Hf2Sb3O10 (space group Pmn21, No. 31) was studied in ML-HSE06, on the structure from r2SCAN+U, where its high-frequency relative permittivity equals 4.56.
Al2O3 with an Ag3Sr overlayer was studied in ML-r2SCAN (remark: a learned potential made the glass; this method failed a lab check), where its EWF equals 3.36 eV.
Within ML-r2SCAN, a Zn-on-Ga substitution in gallium nitride GaN (space group P63mc, No. 186) (remark: further charges may be stable) is found to have a (0/-) charge transition level above the VBM of 0.41 eV.
the mercury yttrium telluride HgY2Te4 (space group P-1, No. 2) was studied in ML-r2SCAN, where its compression modulus equals 30.0 GPa.
Within ML-r2SCAN, an isolated Ga impurity in Ti (space group P63/mmc, No. 194) is found to have a heat of solution with respect to the pure elemental solute of -1.15 eV.
the magnesium iron rhodium silicide MgFeRhSi (space group F-43m, No. 216) was studied in ML-r2SCAN, where its rigidity modulus equals 79 GPa.
intermetallic CsAu3In2 (space group Pnma, No. 62) was studied in ML-r2SCAN, where its compression modulus equals 49.8 GPa.
Within ML-r2SCAN, amorphous Sb69Sc31 oxide (remark: a learned potential made the glass) is found to have an energy of formation per atom of -2.27 eV atom⁻¹.
intermetallic TaNiRhMg (space group I-4m2, No. 119) was studied in ML-r2SCAN, where its rigidity modulus equals 71 GPa.
Within ML-r2SCAN, the calcium yttrium niobium oxide Ca2YNbO6 (space group Pc, No. 7) is found to have a compression modulus of 140 GPa.
a Mo2C(101) [Pbcn]/PbS(111) [Fm-3m] stack was studied in ML-r2SCAN+rVV10 with HSE06 band edges (remark: this method failed a lab check), where its ΦBn equals -0.35 eV.
Cs2HfI4Cl2 (space group C2/m) was studied in ML-r2SCAN+rVV10, where its estimated band gap equals 2.50 eV.
Within ML-r2SCAN, a neutral Se vacancy in CuAlGeSe4 (space group I-4) (Se-rich) is found to have an E_f of 2.32 eV.
Within ML-r2SCANh, the strontium bismuth protactinium oxide SrBi2Pa2O9 (space group I4/mmm, No. 139) is found to have an estimated band gap of 3.43 eV.
Within ML-r2SCAN, LiSeO4·H2O (space group P-1, No. 2) (remark: without LO-TO splitting) is found to have a highest-frequency Γ mode without LO–TO splitting of 3772 1/cm.
amorphous Ge37Ga14Sb28Te21 was studied in ML-r2SCAN+rVV10 (remark: a learned potential made the glass), where its elastic modulus equals 44.7 GPa.
Within ML-PBEsol, SrTa3In5Pd8 (space group P3) is found to have an electron-phonon resistivity at 300 K of 78 μΩ·cm.
Within ML-r2SCAN, the intermetallic NdGa2(20-21) surface (space group P6/mmm, No. 191) is found to have a γ_surf of 1.26 J/m².
Within an ML model of the study of a defect (r2SCAN+rVV10, against HSE06's band edges, with one trapped carrier's self-interaction removed), an O-on-P substitution in indium aluminum phosphide InAl2P3 (space group Cmc21, No. 36) (remark: further charges may be stable) is found to have a defect formation energy E_f (EF at midgap, most favorable chemical potentials) of 2.40 eV.
Within ML-r2SCAN, the (0001) surface of BaLaSi2NiGeRu4 (space group P-62m) is found to have a vacuum work function of 1.71 eV.
the barium antimonide Ba5Sb4 (space group Cmce, No. 64) was studied in ML-r2SCAN and r2SCAN+rVV10, where its low-frequency dielectric constant equals 18.7.
Within ML-r2SCAN+rVV10, the (170) surface of TiBiN2 (space group Cmcm) is found to have a vacuum work function of 3.76 eV.
Within ML-r2SCAN, the lanthanum palladium silicide La2Pd3Si (space group Pmc21, No. 26) is found to have a compression modulus of 93 GPa.
Ba2ZrTi2In4Si (space group P-4m2, No. 115) was studied in ML-r2SCAN, where its Drude plasma energy ħΩ_p equals 1.83 eV.
Within ML-PBEsol, Sr18Sn5Sb10N6 (space group Pmmn, No. 59) is found to have an electron-phonon resistivity at 300 K of 105 μΩ·cm.
Within ML-r2SCAN+rVV10, ScRe2Ag7Te8Se2 (space group P-43m, No. 215) (300 K) is found to have a lattice thermal conductivity κ_pure of isotopically pure material of 0.79 W/(m K).
Within ML-r2SCAN, SrNa2P4O12 (space group P4/nbm, No. 125) is found to have a compression modulus of 63 GPa.
intermetallic SrPtCu2 (space group Pmmn, No. 59) was studied in ML-r2SCAN, where its direction-averaged coefficient of linear thermal expansion (CLTE) at 300 K equals 14.4 10⁻⁶/K.
Within ML-r2SCAN+rVV10, C4H6F4O2 (space group P21/c, No. 14) is found to have an estimated band gap of 6.78 eV.
amorphous C41Zr34N21Ti4 at 3.262 g/cm³ was studied in ML-r2SCAN+rVV10 (remark: a learned potential made the glass), where its elastic modulus equals 369 GPa.
Within ML-r2SCAN, the lanthanum gallium tantalum oxide LaGa2TaO7 (space group Imma, No. 74) is found to have an electron effective mass of 0.76 m_0.
Within ML-r2SCAN+rVV10, ScNi2(100) [Fd-3m]/Bi3Se4(0001) [R-3m] (remark: this method failed a lab check) is found to have a work of separation of 2.92 J/m².